# Approximate values from a learned model for materials that may not exist

Nb$_{4}$AlGa$_{3}$O$_{16}$ in P4$_{1}$, tetragonal was studied in ML-r²SCAN, where its strongest IR peak position equals 475 cm⁻¹.

Within ML-r²SCAN, AmSc$_{2}$Zn$_{3}$Pt$_{2}$ in P4$_{2}$mc, tetragonal is found to have a DOS at the Fermi level of 0.64 per eV per atom.

Within ML-r²SCAN, V$_{5}$AlP$_{2}$ in I4/mcm, tetragonal is found to have a reflectance at 550 nm of 54 %.

HfCo$_{2}$P$_{2}$ in I4/mmm, tetragonal was studied in ML-r²SCAN, where its reflectance at 550 nm equals 49 %.